Machine-learning estimates for real and hypothetical materials (not calculations):

K2ThSe3 (C2/m), (10-1) surface
functional: ML-DFT (r2SCAN)
surface energy: 0.3 J/m2

Ti4As3Se (#139), (101) surface
functional: ML-DFT-PBEsol
surface energy: 1.1 J/m2